At the ML-HSE06 level, Bi15InZr16O56 (R-3m, no. 166) shows a predicted band gap of 3.8 eV.